| crystal | theory | remark | result |
|---|---|---|---|
| Ge/GaSb on Ge(110) | ML-HSE06 + SOC | this method failed a lab check | Ec(GaSb) - Ec(Ge) -0.05 eV |
| In₀.₉₃₇₅Ga₀.₀₆₂₅P/In₀.₁₈₇₅Ga₀.₈₁₂₅As₀.₅₆₂₅P₀.₄₃₇₅ heterojunction, strained to Al₀.₀₆₂₅Ga₀.₉₃₇₅As (001) | ML-HSE06 + SOC | this method failed a lab check | Ec(In₀.₁₈₇₅Ga₀.₈₁₂₅As₀.₅₆₂₅P₀.₄₃₇₅) - Ec(In₀.₉₃₇₅Ga₀.₀₆₂₅P) 0.21 eV |
| In₀.₈₁₂₅Ga₀.₁₈₇₅As₀.₆₈₇₅P₀.₃₁₂₅/Al₀.₁₈₇₅Ga₀.₈₁₂₅As₀.₆₂₅P₀.₃₇₅ heterojunction, strained to GaAs (001) | ML-HSE06 + SOC | this method failed a lab check | Ec(Al₀.₁₈₇₅Ga₀.₈₁₂₅As₀.₆₂₅P₀.₃₇₅) - Ec(In₀.₈₁₂₅Ga₀.₁₈₇₅As₀.₆₈₇₅P₀.₃₁₂₅) 0.71 eV |
| In0.3125Ga0.6875Sb/Al0.0625Ga0.9375Sb on GaAs0.125Sb0.875(001) | ML-HSE06 + SOC | this method failed a lab check | Ec(Al₀.₀₆₂₅Ga₀.₉₃₇₅Sb) - Ec(In₀.₃₁₂₅Ga₀.₆₈₇₅Sb) 0.15 eV |
| GaAs0.75P0.25/Si0.8125Ge0.1875 on GaAs(110) | ML-HSE06 + SOC | this method failed a lab check | Ec(Si₀.₈₁₂₅Ge₀.₁₈₇₅) - Ec(GaAs₀.₇₅P₀.₂₅) -0.40 eV |
| Si0.46875Ge0.4375Sn0.09375/Si0.96875Ge0.03125 on Ge(110) | ML-HSE06 + SOC | this method failed a lab check | Ec(Si₀.₉₆₈₇₅Ge₀.₀₃₁₂₅) - Ec(Si₀.₄₆₈₇₅Ge₀.₄₃₇₅Sn₀.₀₉₃₇₅) -0.33 eV |
| Mg₀.₂₅Zn₀.₇₅O/Cd₀.₂₅Zn₀.₇₅O heterojunction, strained to GaN (101̄0) | ML-HSE06 + SOC | this method failed a lab check | Ec(Cd₀.₂₅Zn₀.₇₅O) - Ec(Mg₀.₂₅Zn₀.₇₅O) -0.83 eV |
| CdS₀.₆₂₅Te₀.₃₇₅/InAs₀.₅P₀.₅ heterojunction, strained to GaSb (110) | ML-HSE06 + SOC | this method failed a lab check | Ec(InAs₀.₅P₀.₅) - Ec(CdS₀.₆₂₅Te₀.₃₇₅) -0.35 eV |
| Al0.75Ga0.25As/In0.3125Al0.5Ga0.1875P on GaAs(001) | ML-HSE06 + SOC | this method failed a lab check | Ec(In₀.₃₁₂₅Al₀.₅Ga₀.₁₈₇₅P) - Ec(Al₀.₇₅Ga₀.₂₅As) -0.19 eV |
| InAs₀.₂₅P₀.₇₅/Al₀.₃₇₅Ga₀.₆₂₅As heterojunction, strained to InP (001) | ML-HSE06 + SOC | this method failed a lab check | Ec(Al₀.₃₇₅Ga₀.₆₂₅As) - Ec(InAs₀.₂₅P₀.₇₅) 0.38 eV |
| In₀.₆₂₅Ga₀.₃₇₅P₀.₈₇₅Sb₀.₁₂₅/CdS heterojunction, strained to GaAs (001) | ML-HSE06 + SOC | this method failed a lab check | Ec(CdS) - Ec(In₀.₆₂₅Ga₀.₃₇₅P₀.₈₇₅Sb₀.₁₂₅) -0.50 eV |
| Si₀.₁₈₇₅Ge₀.₈₁₂₅/GaAs heterojunction, strained to GaAs (001) | ML-HSE06 + SOC | this method failed a lab check | Ec(GaAs) - Ec(Si₀.₁₈₇₅Ge₀.₈₁₂₅) -0.03 eV |